Estimates, from a fitted model

compound | ML-estimated band gap [eV]
Ho₀.₉₈Sm₀.₀₂VO₃ 1.64
ZrCd3Se5 1.61
CoO2(SN)2 2.76
monoclinic W₂Mg₃I₀.₀₈Br₁.₉₂O₆ (C2/m) 2.52
La2Ga0.33Bi0.7Sb0.3S5 1.71
Ga0.95In0.05N 3.06
AlBr2.96Cl0.04 5.34
V₃RhSe₆ 0.38